Surrogate-model predictions

## zinc-blende GaP [F-43m], Cu at an interstitial site with a single Te atom replacing P as its nearest neighbour
ML-estimated HSE06 results
binding energy (positive if they attract) (between neutral defects): 1.09 eV

## HfZrO4 [Pc], Mn on the Hf sublattice and the Y-on-Zr substitution side by side, an ordered alloy
surrogate HSE06 results
binding energy (positive if they attract) (Mn_Hf(+1) + Y_Zr(-1) → Mn_Hf–Y_Zr(0)): 0.31 eV